Estimated by a model fitted to DFT

Ga2O3 in C2/m, Nb on interstitial sites in charge state +4, β-phase; ML-estimated r2SCAN; hopping barrier for long-range diffusion: 1.33 eV
CoSi2 in Fm-3m, substitutional Sn on the Si sublattice diffusing with a Si vacancy, fluorite-type; estimated r2SCAN; rate-limiting migration barrier: 2.13 eV
monoclinic ZrO2, Na_int in charge state +1; ML-HSE06; diffusion barrier: 2.3 eV
AlN in P63mc, Re on the Al site paired with a Al vacancy [+1], wurtzite; surrogate r2SCAN; migration energy: 3.32 eV
α-quartz SiO2, As_O with a neighbouring V_O [+3]; surrogate HSE06; migration energy: 3.63 eV
α-Al2O3, Ru(i), q = +3; estimated r2SCAN; kinetic barrier to long-range diffusion: 4.1 eV
Ir, H(Ir) diffusing via V(Ir), fcc; estimated r2SCAN; kinetic barrier to long-range diffusion: 1.01 eV
zinc-blende ZnSe, interstitially diffusing Ti [+2]; ML-estimated r2SCAN; migration barrier: 1.24 eV
GaP in F-43m, diffusing As interstitials in charge state -1, zinc-blende; estimated HSE06; migration barrier: 0.98 eV
BeO in P63mc, W migration by the interstitial mechanism, wurtzite, charge 0; ML-predicted r2SCAN; rate-limiting migration barrier: 1.82 eV
zinc-blende GaSb, 0 state of Se in interstitial configuration; estimated r2SCAN; migration barrier: 0.87 eV
3C-SiC, S_C bound to a nearest-neighbour C vacancy with charge -2; estimated r2SCAN; migration barrier: 4.11 eV
ZnO in P63mc, Te migration by the vacancy mechanism, wurtzite, on O's site, paired with a vacancy of O, charge +2; ML-r2SCAN; rate-limiting migration barrier: 2.08 eV
In2O3, Pt in interstitial configuration carrying total charge +4, bixbyite; ML-r2SCAN; activation energy for migration: 1.84 eV
germanium, +1 state of diffusing Ta interstitials; surrogate r2SCAN; migration barrier: 1.57 eV
Si3N4 in P63/m, vanadium migration by the interstitial mechanism, β-phase, charge 0; ML-r2SCAN; migration barrier: 0.72 eV
Si2N2O, Zr(i)(+4), orthorhombic; ML-predicted r2SCAN; energy barrier for diffusion (excluding formation): 1.58 eV
Si, interstitially diffusing As, q = +3, diamond-cubic; ML-estimated r2SCAN; energy barrier for diffusion (excluding formation): 1.43 eV
ZnTe in F-43m, Ta migration by the vacancy mechanism, zinc-blende, on Zn's site, paired with a vacancy of Zn, charge -1; ML-predicted r2SCAN; long-range migration barrier: 1.53 eV
zinc-blende GaAs, mobile interstitial Ta, q = +4; ML-r2SCAN; hopping barrier for long-range diffusion: 1.85 eV
GeO2 in P3121, diffusing Pd interstitials carrying total charge +3, α-quartz; ML-r2SCAN; long-range migration barrier: 0.76 eV
BN in F-43m, Cr migration by the interstitial mechanism, zinc-blende, charge 0; ML-r2SCAN; diffusion barrier: 2.07 eV
CdTe in F-43m, interstitial Nb atoms carrying total charge +3, zinc-blende; ML-predicted r2SCAN; migration barrier: 1.26 eV
Y2O3, W(i)^+4, bixbyite; ML-r2SCAN; hopping barrier for long-range diffusion: 2.12 eV